{"formula": "RbCu2I3", "sg": "Pnma", "case": "(001) surface", "xc": "ML-r2SCAN+rVV10", "ionization potential [eV]": 4.70}
{"formula": "CsSmC2O6", "sg": "No. 15", "case": "Co substituting for Sm, in the growth that favours it most", "xc": "ML-r2SCAN with HSE06 band edges", "remark": "further charges may be stable", "formation energy with Fermi level in mid gap [eV]": 0.81}
{"formula": "Y4Th3Te12", "sg": "Cm", "case": "(021) surface", "xc": "ML-r2SCAN+rVV10", "surface energy [J/m²]": 0.52}
{"formula": "Al₀.₅₇Si₀.₂₇Ca₀.₁₆O₁.₀₅₅N₀.₃₃₃ glass", "xc": "ML-r2SCAN", "remark": "a learned potential made the glass", "static dielectric constant": 8.9}